Surrogate-model predictions

{"compound": "SiC", "space_group": "P63mc, no. 186", "system": "titanium–vacancy pair moving on the carbon sublattice, 4H, q = +2", "method": "ML-estimated r²SCAN", "migration barrier [eV]": 5.35}
{"compound": "ZnS", "space_group": "F-43m, no. 216", "system": "diffusion of interstitial arsenic, zinc-blende, q = 0", "method": "ML-predicted r²SCAN", "migration barrier [eV]": 0.58}
{"compound": "cubic InP", "space_group": "F-43m, no. 216", "system": "Ga_P-N_P complex", "method": "surrogate HSE06", "binding energy (energy cost of separating the pair) for Ga_P⁻² + N_P⁰ ⇌ (Ga_P-N_P)⁻² [eV]": 0.19}
{"compound": "zincite (ZnO)", "system": "S_O-N_i complex", "method": "ML-predicted HSE06", "remark": "shallow levels aren't counted", "(+2/+1) defect level above the top of the valence band [eV]": 0.57}